amorphous Nb$_2$O$_5$-GeO$_2$ (molar ratio 92.3:7.7)
functional: ML-r2SCAN+rVV10
remark: a learned potential made the glass
Young's modulus E: 63 GPa

amorphous S$_{66}$Ge$_{19}$Te$_{15}$
functional: ML-r2SCAN+rVV10
remark: a learned potential made the glass
Young's modulus E: 13.7 GPa